Surrogate-model predictions

Task: estimate the ML-estimated HSE06 result for W on Zr's site next to Zn on Zr's site in monoclinic ZrO2 (space group P21/c).
Answer: binding energy Eb ((W_Zr–Zn_Zr) (q = -2) formed from W_Zr (q = 0) + Zn_Zr (q = -2), energy released on pairing) 0.18 eV

Task: estimate the ML-estimated HSE06 result for a defect pair of niobium at the hafnium position and phosphorus at the hafnium position in monoclinic hafnium(IV) oxide.
Answer: binding energy Eb ((Nb_Hf–P_Hf) (q = -2) formed from Nb_Hf (q = -1) + P_Hf (q = -1), energy released on pairing) 0.05 eV

Q: What does ML-estimated HSE06 give for As on Ga's site next to Zn on Ga's site in wurtzite GaN (space group P63mc)?
A: The binding energy Eb (neutral pair from neutral constituents, energy released on pairing) is 2.7 eV.

Q: What does estimated HSE06 give for Sn on Al's site next to interstitial H in α-Al2O3 (space group R-3c)?
A: The binding energy Eb ((Sn_Al–H_i) (q = 0) formed from Sn_Al (q = +1) + H_i (q = -1), energy released on pairing) is 1.74 eV.

Q: What does ML-predicted HSE06 give for a defect pair of the carbon interstitial and the chlorine interstitial in diamond cubic elemental silicon?
A: The binding energy Eb ((C_i–Cl_i) (q = +1) formed from C_i (q = 0) + Cl_i (q = +1), energy released on pairing) is 1.6 eV.

Task: estimate the ML-predicted HSE06 result for a defect pair of silver at the silicon position and the copper interstitial in 4H-carborundum (space group P63mc).
Answer: binding energy Eb (Fermi level at the conduction band minimum, energy released on pairing) 1.25 eV